At the ML-HSE06 level, KVN2 in Immm shows a predicted band gap of 1.6 eV.